amorphous Mg65Si29Ti6 oxide / ML-r2SCAN (remark: a learned potential made the glass) / formation energy -2.94 eV/atom
amorphous germanium-silicon-antimony-tellurium-selenium (19 at.% Ge, 6 at.% Si, 23 at.% Sb, 19 at.% Te and 33 at.% Se) / ML-r2SCAN+D3 (remark: a learned potential made the glass) / formation energy -0.08 eV/atom
a-Si20.4Mg12.8Sc9.4O36.7N20.7 / ML-r2SCAN (remark: a learned potential made the glass) / formation energy -2.38 eV/atom
a-Si24.9La10.4Al3.1O45N16.6 / ML-r2SCAN (remark: a learned potential made the glass) / formation energy -2.62 eV/atom
amorphous germanium-tellurium-sulfur (28 at.% Ge, 11 at.% Te and 61 at.% S) / ML-r2SCAN+D3 (remark: a learned potential made the glass) / formation energy -0.20 eV/atom
amorphous silicon-arsenic-antimony-tellurium (17 at.% Si, 28 at.% As, 11 at.% Sb and 44 at.% Te) / ML-r2SCAN+D3 (remark: a learned potential made the glass) / formation energy 0.06 eV/atom
a-Sr-La-Si-O (cation ratio Sr:La:Si = 42:36:22) / ML-r2SCAN (remark: a learned potential made the glass) / formation energy -3.31 eV/atom
amorphous Al60Si40 oxynitride with 39% N / ML-r2SCAN (remark: a learned potential made the glass) / formation energy -2.24 eV/atom
amorphous gallium-germanium-sulfur (14 at.% Ga, 29 at.% Ge and 57 at.% S) / ML-r2SCAN+D3 (remark: a learned potential made the glass) / formation energy -0.38 eV/atom
a-Si-Y-La-O (cation ratio Si:Y:La = 70:20:10) / ML-r2SCAN (remark: a learned potential made the glass) / formation energy -3.17 eV/atom
a-Sc-Si-Ta-O (cation ratio Sc:Si:Ta = 58:29:13) / ML-r2SCAN (remark: a learned potential made the glass) / formation energy -3.32 eV/atom
amorphous silicon-antimony-tellurium-selenium (38 at.% Si, 30 at.% Sb, 23 at.% Te and 9 at.% Se) / ML-r2SCAN+D3 (remark: a learned potential made the glass) / formation energy 0.02 eV/atom
a-La28.9Si12.4O39.9N18.8 / ML-r2SCAN (remark: a learned potential made the glass) / formation energy -2.74 eV/atom
amorphous La63Si30Sr7 oxynitride with 15% N / ML-r2SCAN (remark: a learned potential made the glass) / formation energy -3.12 eV/atom
a-Si32.3La3.2O54.8N9.7 / ML-r2SCAN (remark: a learned potential made the glass) / formation energy -2.64 eV/atom
amorphous As35Ge13Sb52 / ML-r2SCAN+D3 (remark: a learned potential made the glass) / formation energy 0.01 eV/atom